- a-Si0.52Sr0.27Al0.21O1.44N0.12: ML-DFT (r2SCAN) (remark: a learned potential made the glass) per-atom formation energy -2.94 eV/atom
- h-YInO3(10-10)/cubic ZnSe(100) junction, coincidence cell 2: ML-r²SCAN+rVV10 with HSE06 band edges barrier height for holes going from the film to the substrate -1.84 eV
- Be(0001) on HfSiO4(101): ML-r²SCAN+rVV10 with HSE06 band edges φ_Bn 3.92 eV
- Sm2HgTiO6 in No. 38: ML-DFT (r2SCAN) electron effective mass 0.73 mₑ
- GeNb2O6 in C2/c, Y on Nb's site: an ML model of the study of a defect (r²SCAN, against HSE06's band edges) (remark: further charges may be stable) defect formation energy at mid-gap under the most favorable growth conditions 1.75 eV
- Ta2Co/Si(001) contact, with segregated Se: ML-DFT (r2SCAN) interface energy per unit area 0.34 J/m2
- Tl(0001) on corundum-type Al2O3(01−12): ML-r²SCAN+rVV10 with HSE06 band edges φ_Bn 3.73 eV
- CFeGe3 in No. 194: ML-DFT (PBEsol) predicted band gap 0.00 eV